Estimates from a network trained on simulations for materials that may not exist:

ML-r²SCAN, quasi-harmonic to first order run on Ga2Ir3La3Ni3 (P-6, #174) finished: mean linear thermal expansion at 300 K by r2SCAN = 11 10⁻⁶/K
ML-r²SCAN, quasi-harmonic to first order run on Ag2F4Tl3 (P3m1, #156) finished: mean linear thermal expansion at 300 K by r2SCAN = 25 10⁻⁶/K
ML-r2SCAN meta-GGA run on AlAu3 (Pmmn, #59) finished: mean linear thermal expansion at 300 K = 18 ppm/K
ML-r2SCAN meta-GGA run on AlLaO3 (R-3c, #167) finished: mean linear thermal expansion at 300 K = 8 ppm/K